ML estimates for possibly hypothetical materials (not simulated directly)

Compound  Theory  Remark  EWF [eV]
Cu₃Ru/a-Al₂O₃  ML-r2SCAN  a learned potential made the glass; this method failed a lab check  4.15
Ag₃Sn/a-Al₂O₃  ML-r2SCAN  a learned potential made the glass; this method failed a lab check  4.18
largely disordered YHf on amorphous Al2O3 with 4.5 O/nm² between them  ML-r2SCAN  a learned potential made the glass; this method failed a lab check  3.22
Mn₃Lu/a-ZrO₂, with 7 O/nm² at the interface  ML-r2SCAN  a learned potential made the glass; this method failed a lab check  3.74
CoV/a-SiO₂  ML-r2SCAN  a learned potential made the glass; this method failed a lab check  4.04
crystalline W₃MoC₄/a-HfSiO₄  ML-r2SCAN  a learned potential made the glass; this method failed a lab check  4.55
CaSr on amorphous ZrO2  ML-r2SCAN  a learned potential made the glass; this method failed a lab check  3.50
BaHf/a-SiO₂  ML-r2SCAN  a learned potential made the glass; this method failed a lab check  2.79
TaTl/a-ZrO₂  ML-r2SCAN  a learned potential made the glass; this method failed a lab check  4.02
Sb₃Zn/a-ZrO₂  ML-r2SCAN  a learned potential made the glass; this method failed a lab check  4.42
largely disordered NiTa/a-ZrO₂, with 4.5 O/nm² at the interface  ML-r2SCAN  a learned potential made the glass; this method failed a lab check  4.01
MoSc/a-ZrO₂, with 2 O/nm² at the interface  ML-r2SCAN  a learned potential made the glass; this method failed a lab check  3.55
BiSr/a-SiO₂  ML-r2SCAN  a learned potential made the glass; this method failed a lab check  3.13
Cr/a-HfSiO₄  ML-r2SCAN  a learned potential made the glass; this method failed a lab check  4.20
crystalline Zr₃TaN₄/a-ZrO₂  ML-r2SCAN  a learned potential made the glass; this method failed a lab check  3.73
crystalline MoNb/a-Al₂O₃, with 7 O/nm² at the interface  ML-r2SCAN  a learned potential made the glass; this method failed a lab check  4.71
crystalline WTi/a-ZrO₂, with 4.5 O/nm² at the interface  ML-r2SCAN  a learned potential made the glass; this method failed a lab check  3.82
largely disordered Ca₃Pb/a-Al₂O₃  ML-r2SCAN  a learned potential made the glass; this method failed a lab check  3.13
BaNi/a-HfO₂  ML-r2SCAN  a learned potential made the glass; this method failed a lab check  3.30
Ga₃Mn/a-ZrO₂  ML-r2SCAN  a learned potential made the glass; this method failed a lab check  3.92
YGa on amorphous ZrO2  ML-r2SCAN  a learned potential made the glass; this method failed a lab check  3.58
AlRu/a-Al₂O₃  ML-r2SCAN  a learned potential made the glass; this method failed a lab check  3.94
Mg₃Fe/a-Al₂O₃  ML-r2SCAN  a learned potential made the glass; this method failed a lab check  3.35
Al3Ni on amorphous HfSiO4  ML-r2SCAN  a learned potential made the glass; this method failed a lab check  3.93